Estimates, from a fitted model

For each compound: ML-estimated refractive index n; ML-estimated Debye temperature θ_D [kelvin]; ML-estimated bulk modulus [GPa]
ZrMo2O12H8, 1.8 330 27
CsBe2BO3Cl2, 1.6 340 36
CuSn(BO3)2, 1.9 560 140
IH5, 1.6 130 5.0
Ni3PtS4F2, 3.0 330 100
RbCa2I5, 1.8 120 12
Sr7Ca5C3Cl6O15, 1.7 340 60
(PH4)2PdI4 (P4/mmm), 2.1 140 11
KCuHSO5, 1.6 360 41
CrAsO4, 2.0 540 90
Mg0.02Ba0.98F2, 1.5 280 57
Rb2Mn2Se3O12, 1.7 280 36
Ce2ZrTeO4, 2.4 320 100
Li2HfO3, 1.9 490 100
K4ZnGaF9, 1.4 350 46
Ba3Al2CdSiAs6, 3.2 240 48
Nb3FeBi2O12, 2.5 370 110
cubic Rb2SnH6 (Fm-3m), 1.8 200 11
Tb6V4S3O16, 2.2 370 120
HfI2Li2O16W2, 2.1 360 78
Na2H4SO6, 1.5 390 30
AgC4O2N2.91F0.09H4, 1.8 240 15
HNaPrNbO5, 2.0 390 80
Li2Eu2Ti3O10, 2.2 520 150
NiAg2W2O8, 2.2 260 90
Sr4YbY3Se10, 2.5 240 50
orthorhombic Sr2Cl2O (Ibam), 1.7 260 46
Cu4Si2O7(OH)2, 1.8 430 80
ZnWF6, 1.5 270 32
Sr2TiGe2O8, 1.8 360 80
Ho3GaSnTe2S6, 2.7 240 55
CaPb2(BO4)2, 2.0 360 110